Estimates for ideal, clean interfaces

crystal & method & remark & result \\
\hline
Ge(110) on an InS(100) substrate & ML-r2SCAN+rVV10 & - & ideal work of separation (W_sep) 1.02 J m-2 \\
Pb(111) in contact with HfO2(100) (polar orthorhombic hafnia type) & ML-r2SCAN+rVV10 & this method failed a lab check: a work of adhesion's change between two substrates & separation work 0.48 J m-2 \\